Approximate values from a learned model for materials that may not exist (not calculations):

lead hafnium titanium oxide (Pb₃Hf₂TiO₉) [P3m1]; ML-r2SCAN shifted to the HSE06 gap; efficiency of an ideal solar cell 0.5 μm thick by direct absorption 0.1 %
Cs₃CaNb₂O₈ [C2/m]; ML-r2SCAN shifted to the HSE06 gap; efficiency of an ideal solar cell 0.5 μm thick by direct absorption 10.5 %
SnTe₂S₆ [C2/m]; ML-r2SCAN+rVV10 shifted to the HSE06 gap; efficiency of an ideal solar cell 0.5 μm thick by direct absorption 22.1 %
francium cerium bromide (Fr₂CeBr₆) [C2/m]; ML-r2SCAN+U+rVV10 shifted to the HSE06 gap; efficiency of an ideal solar cell 0.5 μm thick by direct absorption 6.2 %
W₂Pd₃Re₂MnO₁₂ [P2₁/c]; ML-r2SCAN+U shifted to the HSE06 gap; efficiency of an ideal solar cell 0.5 μm thick by direct absorption 26.7 %
IrCeBa₂Cs₄F₁₆ [P1]; ML-r2SCAN shifted to the HSE06 gap; efficiency of an ideal solar cell 0.5 μm thick by direct absorption 4.1 %
Ba6La2Ga4O15 [P2/c]; ML-r2SCAN shifted to the HSE06 gap; efficiency of an ideal solar cell 0.5 μm thick by direct absorption 0.0 %
Cr₃SbAs₆O₂₄ [P1]; ML-r2SCAN+U shifted to the HSE06 gap; efficiency of an ideal solar cell 0.5 μm thick by direct absorption 27.5 %
K8H3Cl4F [P21]; ML-r2SCAN+rVV10 shifted to the HSE06 gap; efficiency of an ideal solar cell 0.5 μm thick by direct absorption 0.0 %
potassium lanthanum gold oxide (KLa₂AuO₄) [P3̄m1]; ML-r2SCAN shifted to the HSE06 gap; efficiency of an ideal solar cell 0.5 μm thick by direct absorption 0.0 %
GdFeCu2O2S2 [P-4]; ML-r2SCAN shifted to the HSE06 gap; efficiency of an ideal solar cell 0.5 μm thick by direct absorption 26.0 %
C₁₈H₁₀N₄O₄Mg [P1̄]; ML-r2SCAN+rVV10 shifted to the HSE06 gap; efficiency of an ideal solar cell 0.5 μm thick by direct absorption 1.2 %
zinc praseodymium oxide (ZnPr₂O₄) [Fd3̄m]; ML-r2SCAN+U shifted to the HSE06 gap; efficiency of an ideal solar cell 0.5 μm thick by direct absorption 0.2 %
SrZr2F10 [C2/c]; ML-r2SCAN shifted to the HSE06 gap; efficiency of an ideal solar cell 0.5 μm thick by direct absorption 0.0 %
VFr₂Br₂Cl₄ [I4/mmm]; ML-r2SCAN+U+rVV10 shifted to the HSE06 gap; efficiency of an ideal solar cell 0.5 μm thick by direct absorption 12.3 %
BiLi₃Sb₂S₆ [P1̄]; ML-r2SCAN shifted to the HSE06 gap + spin-orbit coupling; efficiency of an ideal solar cell 0.5 μm thick by direct absorption 22.9 %
FeFr₂IF₈ [I4/mcm]; ML-r2SCAN shifted to the HSE06 gap; efficiency of an ideal solar cell 0.5 μm thick by direct absorption 0.2 %
sodium magnesium zinc chloride (Na₂MgZn₄Cl₁₂) [P2₁]; ML-r2SCAN+rVV10 shifted to the HSE06 gap; efficiency of an ideal solar cell 0.5 μm thick by direct absorption 0.0 %
Cu₃Mg₃As₄Se₁₆ [I4̄2m]; ML-r2SCAN shifted to the HSE06 gap; efficiency of an ideal solar cell 0.5 μm thick by direct absorption 23.2 %
Ni₄Cu₂Mg₃Yb₆O₁₈ [P1]; ML-r2SCAN+U shifted to the HSE06 gap; efficiency of an ideal solar cell 0.5 μm thick by direct absorption 3.5 %
potassium lutetium copper selenide (KLu₂CuSe₄) [Cmcm]; ML-r2SCAN shifted to the HSE06 gap; efficiency of an ideal solar cell 0.5 μm thick by direct absorption 11.8 %
strontium magnesium fluoride (Sr₂Mg₅F₁₄) [C2/c]; ML-r2SCAN shifted to the HSE06 gap; efficiency of an ideal solar cell 0.5 μm thick by direct absorption 0.0 %
CoFe₂SeO₆ [P1̄]; ML-r2SCAN+U shifted to the HSE06 gap; efficiency of an ideal solar cell 0.5 μm thick by direct absorption 12.4 %
MnGeF₆ [Fm3̄m]; ML-r2SCAN+U shifted to the HSE06 gap; efficiency of an ideal solar cell 0.5 μm thick by direct absorption 0.0 %
C₂₀H₁₃BrO₅ [P1̄]; ML-r2SCAN+rVV10 shifted to the HSE06 gap; efficiency of an ideal solar cell 0.5 μm thick by direct absorption 1.8 %
CuMg(SO4)2 [P21/c]; ML-r2SCAN shifted to the HSE06 gap; efficiency of an ideal solar cell 0.5 μm thick by direct absorption 0.2 %
SnIn₆CdTe₈Se₄ [P1]; ML-r2SCAN shifted to the HSE06 gap; efficiency of an ideal solar cell 0.5 μm thick by direct absorption 29.6 %
ordered Ba₂AsI₀.₅Cl₀.₅ [P2/m]; ML-r2SCAN+rVV10 shifted to the HSE06 gap; efficiency of an ideal solar cell 0.5 μm thick by direct absorption 26.7 %
C₁₃H₁₃F₂NS₅ [P1̄]; ML-r2SCAN+rVV10 shifted to the HSE06 gap; efficiency of an ideal solar cell 0.5 μm thick by direct absorption 18.8 %
BeNa₂SbH [P2₁/m]; ML-r2SCAN+rVV10 shifted to the HSE06 gap; efficiency of an ideal solar cell 0.5 μm thick by direct absorption 6.4 %
NaSr2AsI2 [Pmmn]; ML-r2SCAN shifted to the HSE06 gap; efficiency of an ideal solar cell 0.5 μm thick by direct absorption 12.8 %
ordered Ba₁.₅Sr₁.₅BiN [P6₃/mmc]; ML-r2SCAN+rVV10 shifted to the HSE06 gap; efficiency of an ideal solar cell 0.5 μm thick by direct absorption 29.4 %